Surrogate-model predictions for real and hypothetical materials.

amorphous Fe-B-C (37 at.% B and 9 at.% C, balance Fe) by ML-DFT (r2SCAN) (remark: a learned potential made the glass) -> mass density 6.72 g/cm^3
amorphous Fe80B16P4 by ML-DFT (r2SCAN) (remark: a learned potential made the glass) -> mass density 7.30 g/cm^3
amorphous tantalum aluminum scandium oxide (Ta$_{0.71}$Al$_{0.22}$Sc$_{0.07}$O$_{2.21}$) by ML-r2SCAN+rVV10 (remark: a learned potential made the glass) -> mass density 6.71 g/cm^3
amorphous niobium hafnium lanthanum oxide (Nb$_{0.87}$Hf$_{0.09}$La$_{0.04}$O$_{2.415}$) by ML-r2SCAN+rVV10 (remark: a learned potential made the glass) -> mass density 4.63 g/cm^3